At the ML-r2SCAN level, MgCa2Au (Pmmn) shows an absorption cross section per unit volume of a small sphere in water from 400 to 700 nm of 45.8 μm²/μm³.
According to ML-r2SCAN, Ba2TcAl7 (P-4m2) has an absorption cross section per unit volume of a small sphere in water from 400 to 700 nm of 14.0 μm²/μm³.
At the ML-r2SCAN level, VIr5Zn2 (I4/mmm) shows an absorption cross section per unit volume of a small sphere in water from 400 to 700 nm of 7.25 μm²/μm³.
According to ML-r2SCAN, MgPd2Ga (Cmcm) has an absorption cross section per unit volume of a small sphere in water from 400 to 700 nm of 34.2 μm²/μm³.
According to ML-r2SCAN, ZrNi2Sn (P6_3/mmc) has an absorption cross section per unit volume of a small sphere in water from 400 to 700 nm of 10.3 μm²/μm³.
According to ML-r2SCAN, PdBe12 (I4/mmm) has an absorption cross section per unit volume of a small sphere in water from 400 to 700 nm of 13.2 μm²/μm³.
According to ML-r2SCAN, CaRh3Sn2 (P6/mmm) has an absorption cross section per unit volume of a small sphere in water from 400 to 700 nm of 25.0 μm²/μm³.
At the ML-r2SCAN+rVV10 level, Y8ZnTe4S3 (Pmmm) shows an absorption cross section per unit volume of a small sphere in water from 400 to 700 nm of 23.0 μm²/μm³.
According to ML-r2SCAN, Co19Ir2Pd19Pt6 (I4/m) has an absorption cross section per unit volume of a small sphere in water from 400 to 700 nm of 13.0 μm²/μm³.
According to ML-r2SCAN, Ac6BiO8 (Fm-3m) has an absorption cross section per unit volume of a small sphere in water from 400 to 700 nm of 3.17 μm²/μm³.
According to ML-r2SCAN, Ca2Pt4AlAg3 (P-4m2) has an absorption cross section per unit volume of a small sphere in water from 400 to 700 nm of 21.0 μm²/μm³.
According to ML-r2SCAN, Os2Fe9 (C2/m) has an absorption cross section per unit volume of a small sphere in water from 400 to 700 nm of 12.0 μm²/μm³.